Q: What does ML-r²SCAN give for In solute in Cu at 900 K?
A: The grain-boundary segregation free energy ΔG_seg is -0.54 eV.

Q: What does ML-r²SCAN give for Cr solute in Ti at 900 K?
A: The grain-boundary segregation free energy ΔG_seg is -0.19 eV.